Machine-learning estimates, not calculations

1. cubic MgAg(110) grown on cubic lanthanum monoselenide (100): surrogate r2SCAN+rVV10 ideal work of separation (W_sep) 1.04 J/m^2